Estimated by a model fitted to DFT

compound	functional	remark	result
palladium monosilicide (011) deposited on cubic carbon(111)	ML-r2SCAN+rVV10	this method failed a lab check: work of separation	separation work 3.7 J m-2
iridium monosilicide (010) deposited on hexagonal niobium nitride (10-11)	ML-r2SCAN+rVV10	-	separation work 3.84 J m-2
zirconium diselenide (0001) deposited on yttrium disilicate (110)	ML-r2SCAN+rVV10	-	separation work 0.4 J m-2
platinum diselenide (0001) deposited on lithium peroxide (10-12)	ML-r2SCAN+rVV10	this method failed a lab check: work of separation	separation work 0.4 J m-2
copper indium diselenide (110) deposited on AlGaAs2(112) [zincblende (110)]	ML-r2SCAN+rVV10	-	separation work 1.44 J m-2
YGe3(010) deposited on indium monoselenide (0001) (P63/mmc)	ML-r2SCAN+rVV10	this method failed a lab check: work of separation	separation work 1 J m-2
tantalum(110) bonded to vanadium carbide (110)	ML-r2SCAN+rVV10	this method has passed no lab check, and failed one on pairs that react	ideal work of separation (W_sep) 5.71 J m-2
PrMg(110) deposited on Co2FeSi(110)	ML-r2SCAN+rVV10	-	separation work 2.99 J m-2
OsAl2(001) deposited on ZnO2H2(010)	ML-r2SCAN+rVV10	-	separation work 1.7 J m-2
palladium silicide (10-10) deposited on barium trisulfide (100)	ML-r2SCAN+rVV10	this method failed a lab check: work of separation	separation work 1.25 J m-2
zinc(0001) deposited on indium oxyfluoride (011)	ML-r2SCAN+rVV10	this method failed a lab check: work of separation	separation work 0.72 J m-2
aluminum(001) bonded to WSi-terminated pentatungsten trisilicide (110)	ML-r2SCAN+rVV10	this method has passed no lab check, and failed one on pairs that react	ideal work of separation (W_sep) 3.68 J m-2
cobalt monoboride (110) deposited on lead sulfide (100)	ML-r2SCAN+rVV10	this method failed a lab check: work of separation	separation work 1.73 J m-2
Ti4O5(001) deposited on tantalum tetratelluride (100)	ML-r2SCAN+rVV10	-	separation work 1.14 J m-2
barium sulfide (100) deposited on thulium oxysulfide (0001)	ML-r2SCAN+rVV10	-	separation work 0.54 J m-2
Fm-3m Ir2P(100) on Pm-3m PrMg(111)	ML-r2SCAN+rVV10	-	separation work 4.34 J m-2